Calculated results with some random noise added

When Ta on Hf's site next to interstitial H in polar orthorhombic HfO2 is calculated with approximate HSE06, the neutral-state association energy is 2.66 eV. When a nearest-neighbor pair of an extra, interstitial F atom and B in place of one Si atom in 4H-SiC is calculated with approximate HSE06 (remark: B_Si–F_i can rearrange into a lower defect), the binding energy (attraction positive) for B_Si(-1) + F_i(+1) → B_Si–F_i(0) is 1.71 eV.